Estimates, from a fitted model

Each compound, then its ML-estimated transverse sound velocity [km s⁻¹]
BaBr1.94Cl0.06, 1.64
PAsO, 2.24
Ni4Sb4.62Sn7.38, 2.26
Mn2Ge0.025Bi0.01Sn0.475Si0.49, 2.86
PrCo1.75Ni0.25P2, 3.12
F-43m HfIrSb, 2.36
SbSe, 1.76
CsZnCdCl5, 1.52
Ca3Cr2(SrO4)3, 3.14
NaPtC2, 2.31
Na2Zn5P4, 2.78
Cs2ClO2, 1.29
Y0.8Er0.2V6Sn6, 3.21
BaPdO3, 2.14
CuI2, 1.31